Surrogate-model predictions

hexagonal Ru (101̄0)/tetragonal AlInP₂ (100) [zincblende (110)] stack; surrogate r²SCAN+rVV10 (remark: this method failed a lab check: work of separation); ideal work of separation (W_sep) 3.17 J/m2